Machine-learning estimates, not calculations

compound; space group; case; theory; remark; result
hexagonal BN; -; C–Mg complex (C_N–Mg_B); estimated HSE06 hybrid DFT; shallow levels aren't counted; donor level (+1/0) above Ev 1.04 eV
corundum (Al₂O₃); -; C–S complex (C_Al–S_O); ML-estimated HSE06 hybrid DFT; shallow levels aren't counted; transition level (+3/+1) above Ev 1.44 eV
monoclinic ZrO2; P21/c; Se on O's site next to interstitial vanadium (V, which isn't a vacancy); ML-HSE06 hybrid DFT; shallow levels aren't counted; double acceptor level (-1/-2) above Ev 5.15 eV
Si; -; Pd–Sb complex (Pd_Si–Sb_Si); surrogate HSE06 hybrid DFT; shallow levels aren't counted; donor level (+1/0) above Ev 0.52 eV
GaN; -; Mg–W complex (Mg_Ga–W_Ga); ML-predicted HSE06 hybrid DFT; shallow levels aren't counted; donor level (+1/0) above Ev 2.34 eV
monoclinic HfO₂; -; defect pair of an In substitutional on Hf and interstitial vanadium; estimated HSE06 hybrid DFT; shallow levels aren't counted; double donor level (+2/+1) above Ev 2.72 eV
β-Ga₂O₃; -; La–N complex (La_Ga–Nᵢ); surrogate HSE06 hybrid DFT; shallow levels aren't counted; double donor level (+2/+1) above Ev 1.27 eV
β-Si₃N₄; P6₃/m, hexagonal; In–vacancy complex (In_Si–V_Si); ML-predicted HSE06 hybrid DFT; shallow levels aren't counted; acceptor ionization energy (0/-1) 1.2 eV
alpha-quartz SiO₂; P3₂21, trigonal; Re–F complex (Re_Si–Fᵢ); ML-HSE06 hybrid DFT; shallow levels aren't counted; double donor level (+2/+1) above Ev 1.31 eV
bixbyite In₂O₃; Ia-3, cubic; defect pair of a Ba substitutional on In and interstitial vanadium; ML-predicted HSE06 hybrid DFT; shallow levels aren't counted; double donor level (+2/+1) above Ev 2.44 eV
wurtzite BeO; P6₃mc, hexagonal; Li–C complex (Li_Be–Cᵢ); ML-predicted HSE06 hybrid DFT; shallow levels aren't counted; acceptor ionization energy (0/-1) 4.91 eV
cuprite (Cu₂O); -; vacancy–F complex (V_O–Fᵢ); ML-predicted HSE06 hybrid DFT; shallow levels aren't counted; acceptor ionization energy (0/-1) 0.6 eV
3C-SiC; F-43m; interstitial Cr next to interstitial H; surrogate HSE06 hybrid DFT; shallow levels aren't counted; donor level (+1/0) above Ev 1.64 eV
cubic BAs; F-43m, cubic; Al–vacancy complex (Al_B–V_As); estimated HSE06 hybrid DFT; shallow levels aren't counted; donor level (+1/0) above Ev 0.6 eV
ZnO; -; Si–Cr complex (Si_Zn–Crᵢ); ML-predicted HSE06 hybrid DFT; shallow levels aren't counted; transition level (+5/+4) above Ev 0.06 eV
rutile TiO₂; P4₂/mnm, tetragonal; Nb–Na complex (Nb_Ti–Naᵢ); estimated HSE06 hybrid DFT; shallow levels aren't counted; double donor level (+2/+1) above Ev 3.15 eV